A fitted model's guesses for possibly hypothetical materials (not simulated directly)

We ran ML-r2SCAN+rVV10 on C11H20N2O4 (space group P-1) and found that its electron effective mass is 8.0 electron masses.
When C2H13B11KBrO (space group C2/m) is calculated with ML-r2SCAN+rVV10, the electron effective mass is 2.06 electron masses.
We ran ML-r2SCAN+rVV10 on RbSr2NF2 (space group P-3m1) and found that its electron effective mass is 0.44 electron masses.
We ran ML-r2SCAN meta-GGA on TlYW2O8 (space group P-3m1) and found that its electron effective mass is 1.43 electron masses.
We ran ML-r2SCAN meta-GGA on Ba5Sr10Zn2NiO18 (space group P-1) and found that its electron effective mass is 4.8 electron masses.
When CdO$_6$S$_2$Ta (space group P1, triclinic) is calculated with ML-r2SCAN+U, the electron effective mass is 3.3 electron masses.
We ran ML-r2SCAN meta-GGA on H$_7$Li$_3$Os (space group P4$_2$/mnm, tetragonal) and found that its electron effective mass is 0.79 electron masses.
When GeMnO$_6$Te (space group Pna2$_1$, orthorhombic) is calculated with ML-r2SCAN+U, the electron effective mass is 0.35 electron masses.
When AlCsS$_2$ (space group C2/c, monoclinic) is calculated with ML-r2SCAN meta-GGA, the electron effective mass is 0.40 electron masses.
When BaMnSbSe$_3$ (space group P4/mcc, tetragonal) is calculated with ML-r2SCAN meta-GGA, the electron effective mass is 0.54 electron masses.
When ordered Ga$_2$Te$_{1.2}$S$_{1.8}$ (space group P6$_3$, hexagonal) is calculated with ML-r2SCAN meta-GGA, the electron effective mass is 0.60 electron masses.
When Al$_2$HfN$_2$Se$_2$ (space group I4/mmm, tetragonal) is calculated with ML-r2SCAN meta-GGA, the electron effective mass is 0.34 electron masses.
When Rb3AuSe2 (space group R-3c) is calculated with ML-r2SCAN+rVV10, the electron effective mass is 0.40 electron masses.
When Ba6Ga2O9 (space group I4/m) is calculated with ML-r2SCAN meta-GGA, the electron effective mass is 0.60 electron masses.
When Cu2CaGeTe4 (space group I-42m) is calculated with ML-r2SCAN+rVV10, the electron effective mass is 0.45 electron masses.
We ran ML-r2SCAN+U on O$_{26}$Pb$_6$Sn$_5$V$_2$Zr$_2$ (space group Pc, monoclinic) and found that its electron effective mass is 3.0 electron masses.